| Formula | Theory | n-type Schottky barrier height [eV] |
|---|---|---|
| Os(0001) bonded to AlN(11−20) (wurtzite structure) | ML-r2SCAN+rVV10 with HSE06 band edges | 3.16 |
| Sb(0001) bonded to Al2O3(100) (β-gallia structure) | ML-r2SCAN+rVV10 with HSE06 band edges | 3.10 |
| In(101) bonded to ZnTiO3(10−14) (ilmenite structure) | ML-r2SCAN+rVV10 with HSE06 band edges | 0.98 |
| Al(111) bonded to Sb2O3(100) (valentinite structure) | ML-r2SCAN+rVV10 with HSE06 band edges | 0.93 |
| Pd(001) bonded to BeO(10−10) (wurtzite structure) | ML-r2SCAN+rVV10 with HSE06 band edges | 5.83 |
| Cu(001) on CaTiO3(100) (orthorhombic perovskite structure) | ML-r2SCAN+rVV10 with HSE06 band edges | 0.18 |
| Pt(111) on C(111) (diamond structure) | ML-r2SCAN+rVV10 with HSE06 band edges | 3.94 |
| Sn(100) on KTaO3(110) (cubic perovskite structure) | ML-r2SCAN+rVV10 with HSE06 band edges | -0.53 |
| AgMg(110) bonded to GaPO4(01−12) (berlinite structure) | ML-r2SCAN+rVV10 with HSE06 band edges | 1.98 |
| V(110) on CaO(001) (rock salt structure) | ML-r2SCAN+rVV10 with HSE06 band edges | 1.26 |
| CoAl(110) bonded to La2O3(0001) (A-type sesquioxide structure) | ML-r2SCAN+rVV10 with HSE06 band edges | 2.11 |
| Sn(100) bonded to YF3(010) (β-YF3 structure) | ML-r2SCAN+rVV10 with HSE06 band edges | 3.74 |
| NiAl(110) bonded to SnO2(110) (rutile structure) | ML-r2SCAN+rVV10 with HSE06 band edges | -0.32 |
| Mo(110) bonded to ZrO2(001) (tetragonal zirconia structure) | ML-r2SCAN+rVV10 with HSE06 band edges | 1.28 |
| Ni(001) bonded to SrF2(110) (fluorite structure) | ML-r2SCAN+rVV10 with HSE06 band edges | 3.69 |
| Cu(111) bonded to BaF2(110) (fluorite structure) | ML-r2SCAN+rVV10 with HSE06 band edges | 4.08 |
| K(110) bonded to SrO(110) (rock salt structure) | ML-r2SCAN+rVV10 with HSE06 band edges | 0.97 |
| Hf(0001) bonded to BeO(11−20) (wurtzite structure) | ML-r2SCAN+rVV10 with HSE06 band edges | 4.54 |
| AgMg(110) bonded to YPO4(100) (zircon structure) | ML-r2SCAN+rVV10 with HSE06 band edges | 2.73 |
| Ag(001) bonded to Li-terminated LiAlO2(101) (γ-LiAlO2 structure) | ML-r2SCAN+rVV10 with HSE06 band edges | 2.90 |
| Ir(001) on Y2Si2O7(111) (thortveitite structure) | ML-r2SCAN+rVV10 with HSE06 band edges | 2.97 |
| Cu(111) bonded to In2O3(01−12) (corundum structure) | ML-r2SCAN+rVV10 with HSE06 band edges | -0.03 |
| TiN(001) bonded to Ta3N5(011) (pseudobrookite structure) | ML-r2SCAN+rVV10 with HSE06 band edges | -0.01 |
| Pb(111) bonded to GeO2(110) (rutile structure) | ML-r2SCAN+rVV10 with HSE06 band edges | 0.34 |